Approximate values: calculated results with some random noise added.

The valence band offset of In2Se3-oct with respect to GaS that approximate r2SCAN+rVV10 with HSE06 band edges assigns to GaS on In2Se3-oct (remark: this method failed a lab check: barrier for holes) is about 0.17 eV.
In the approximate HSE06 with spin–orbit coupling description of ZnS0.1875Te0.8125/Hg0.4375Zn0.5625Se on InP(001), the valence band offset of ZnS0.1875Te0.8125 with respect to Hg0.4375Zn0.5625Se is about 0.5 eV.
Approximate r2SCAN meta-GGA predicts the charge-state transition level (1+/0) referenced to the VBM for the B-Cd pair (B_Ga–Cd_Ga) in GaN (gallium(III) nitride) to be about -0.32 eV.
What does approximate HSE06 with spin–orbit coupling give for the ΦBn shift of Sb for Si in plane 2 (site 2, with 4 Si as neighbours) at a contact of amorphous Ti0.33Si0.67 on Si, sample 4? -0.55 eV.
